Machine-learning estimates, not calculations

cubic diamond (C), Ga-Cd pair (Ga_C–Cd_C) / ML-hybrid DFT (HSE06) / binding energy (n-type limit, EF = Ec, > 0 is attractive) -2.51 eV